Estimated by a model fitted to DFT

When the Pd-Al pair (Pd_Si–Al_Si) in Si is calculated with ML-estimated HSE06, the association energy (energy released on pairing) for neutral pair from neutral constituents is 1.27 eV.
When Se on P's site next to Ta on Ga's site in zinc-blende GaP [F-43m] is calculated with estimated HSE06, the association energy (energy released on pairing) for Fermi energy at the valence band edge is -0.97 eV.
When the La-Be pair (La_Al–Be_Al) in AlN is calculated with ML-estimated HSE06, the association energy (energy released on pairing) for Be_Al× + La_Al•• → (Be_Al–La_Al)•• is 0.9 eV.
We ran surrogate HSE06 on the Y-Al pair (Y_Ga–Al_Ga) in β-Ga2O3 [C2/m, monoclinic] and found that its association energy (energy released on pairing) for neutral pair from neutral constituents is 0.04 eV.